Values estimated by a neural network for real and hypothetical materials

Calculations on Ba2SrAl2N4 (P-1) with ML-r2SCAN yield a direction-averaged phonon thermal conductivity of the isotopically pure crystal at 300 K from the Boltzmann transport equation with r2SCAN of 3.8 W/m-K.

With ML-r2SCAN, we obtain for Sr2NbN3 (P-1) (at 300 K) a monoisotopic lattice thermal conductivity of 2.79 W/m-K.

Calculations on CZGeS (P1) with ML-r2SCAN+rVV10 yield a direction-averaged phonon thermal conductivity of the isotopically pure crystal at 300 K from the Boltzmann transport equation with r2SCAN of 8.7 W/m-K.

Calculations on Cs2RbRuCl6 (Fm-3m) (at 300 K) with ML-r2SCAN+U+rVV10 yield a monoisotopic lattice thermal conductivity of 0.57 W/m-K.

Calculations on KAl4Zn2Ge2N13 (Pmn21) (temperature: 300) with ML-r2SCAN yield a direction-averaged phonon thermal conductivity of the isotopically pure crystal at 300 K from the Boltzmann transport equation with r2SCAN of 9.4 W/m-K.

With ML-r2SCAN, we obtain for cesium trifluorostannate (R3m) (at 300 K) a monoisotopic lattice thermal conductivity of 0.74 W/m-K.

Calculations on Sn6Te4Mo6Pb3O48 (C2/m) with ML-r2SCAN yield a direction-averaged phonon thermal conductivity of the isotopically pure crystal at 300 K from the Boltzmann transport equation with r2SCAN of 2.03 W/m-K.

Calculations on Ho2Zn(SO4)2(TeO3)2 (P-1) (at 300 K) with ML-r2SCAN yield a monoisotopic lattice thermal conductivity of 1.63 W/m-K.